compound; functional; remark; electron barrier [eV]
film of TaPt3 on AlN(000-1); ML-r²SCAN with HSE06 band edges; this method failed a lab check; 2.64
MoB on ZnTe(001); ML-r²SCAN with HSE06 band edges; this method failed a lab check; 1.49
film of VZn3 on Ga2AsSb(001); ML-r²SCAN with HSE06 band edges; this method failed a lab check; 0.20
film of Er5Si3 on β-Ga2O3(100); ML-r²SCAN with HSE06 band edges; "this method failed a lab check; 4f levels left out"; 0.02